## a-Ba-Sc-O-N (cation ratio Ba:Sc = 55:45, N/(N+O) = 0.23)
ML-r2SCAN+rVV10 results
remark: a learned potential made the glass
Young's modulus: 59 GPa

## a-Si-Al-Zr-O-N (cation ratio Si:Al:Zr = 72:15:13, N/(N+O) = 0.48)
ML-r2SCAN+rVV10 results
remark: a learned potential made the glass
Young's modulus: 156 GPa

## a-Si0.637C0.363:H (9 at.% H, ρ = 2.538 g/cm³)
ML-r2SCAN+rVV10 results
remark: a learned potential made the glass
Young's modulus: 182 GPa

## a-Ni–B–P (35 at.% Ni, 41 at.% B and 24 at.% P)
ML-r2SCAN results
remark: a learned potential made the glass; the modulus is about 15% above a fully relaxed glass's
Young's modulus: 143 GPa

## a-HfBPbOx (Hf:B:Pb = 70:25:5)
ML-r2SCAN+rVV10 results
remark: a learned potential made the glass
Young's modulus: 118 GPa

## amorphous Zr48Ta27Hf25 oxide
ML-r2SCAN+rVV10 results
remark: a learned potential made the glass
Young's modulus: 128 GPa

## Co–Ge–B metallic glass (75 at.% Co, 7 at.% Ge and 18 at.% B)
ML-r2SCAN results
remark: a learned potential made the glass; the modulus is about 15% above a fully relaxed glass's
Young's modulus: 165 GPa

## amorphous B33Fe38H29 at 3.210 g/cm³
ML-r2SCAN+rVV10 results
remark: a learned potential made the glass
Young's modulus: 475 GPa

## a-Si–As–B–Te (7 at.% Si, 7 at.% As, 16 at.% B and 70 at.% Te)
ML-r2SCAN+rVV10 results
remark: a learned potential made the glass
Young's modulus: 20.0 GPa

## a-HfSiWTiOx (Hf:Si:W:Ti = 39:33:18:10)
ML-r2SCAN+rVV10 results
remark: a learned potential made the glass
Young's modulus: 74 GPa

## Fe–Si–B metallic glass (70 at.% Fe, 14 at.% Si and 16 at.% B)
ML-r2SCAN results
remark: a learned potential made the glass; the modulus is about 15% above a fully relaxed glass's
Young's modulus: 174 GPa

## amorphous Ga50Al41Ni9 oxide
ML-r2SCAN+rVV10 results
remark: a learned potential made the glass
Young's modulus: 131 GPa